Estimated by a model fitted to DFT

estimated HSE run on monoclinic ZrO2 (P21/c), interstitial Cl next to interstitial Cr (remark: shallow levels aren't counted) finished: trap depth E_c − E_t (−/2−) = 0.21 eV